According to ML-r2SCAN+rVV10 with HSE06 band edges, scandium oxide (110) on top of trigonal silica (10-11), lattice match 2 has a valence-band offset (Sc2O3 minus SiO2) of 1.00 eV. At the ML-r²SCAN level, Ag4LiFr3F8 (Pm) shows an electron effective mass m* of 0.59 m_0. According to ML-r²SCAN, Co4MnTh (0001) (P-6m2) has a workfunction of 3.58 eV. According to ML-r²SCAN, melt-quenched amorphous W52Hf17N31 (remark: a learned potential made the glass) has a formation energy per atom of -0.24 eV per atom.